Formula & Symmetry & System & Functional & Remark & Result \\
\hline
titanium cobalt nitride (Ti$_3$CoN) & Imma & (031) surface plane & ML-DFT-PBEsol & - & specific surface energy 2.56 J m⁻² \\
ordered Hf$_{1.5}$Zr$_{2.5}$P (120) & Ibam & - & ML-DFT (r2SCAN) & - & E$_{vac}$ − E$_F$ 3.62 eV \\
Bi & R$\bar{3}$m & Zr at infinite dilution & ML-r2SCAN+rVV10 & - & impurity solution energy relative to its pure element 0.82 eV \\
ThO$_2$(111) covered by Ca(111) & - & - & ML-r2SCAN+rVV10 with HSE06 band edges & - & n-type Schottky barrier height 1.16 eV \\
K$_2$SnP$_2$S$_6$ (0001) & P$\bar{3}$ & from the bulk band edges & ML-r2SCAN+rVV10 & - & IP 4.28 eV \\
W$_3$S$_2$ glass (density 2.266 g/cm³) & - & - & ML-r2SCAN+rVV10 & a learned potential made the glass & Young modulus 145 GPa \\
ML α-In$_2$Se$_3$ (tetrahedral In down) on a VTe$_2$ electrode & - & - & ML-r2SCAN+rVV10 & - & work of adhesion W$_{adh}$ for rigid separation 0.24 J m⁻² \\
CoAs$_3$Te & P2$_1$ & - & ML-r2SCAN+rVV10 & - & plasma energy ħω_p 0.96 eV \\
InAs0.5625P0.4375/InAs0.1875P0.8125 on InAs0.6875Sb0.3125(001) & - & - & ML-HSE06 + spin-orbit coupling & this method failed a lab check & valence band offset E$_v$(first layer) − E$_v$(second layer) 0.07 eV \\
Sc$_2$Si$_2$O$_7$(111) covered by CuZn(110) & - & - & ML-r2SCAN+rVV10 & this method failed a lab check & separation work 0.65 J m⁻² \\
LaSc$_{0.25}$Ga$_{0.75}$O$_3$/Ag$_{0.5}$K$_{0.5}$TaO$_3$ heterostructure (substrate: SrSnO$_3$(001)) & - & - & an ML model of a dielectric-dependent hybrid + spin-orbit coupling & this method failed a lab check & valence band offset E$_v$(first layer) − E$_v$(second layer) -0.20 eV \\
Be/diamond(111) contact & - & - & ML-r2SCAN with HSE06 band edges & this method failed a lab check & n-type Schottky barrier height 4.51 eV \\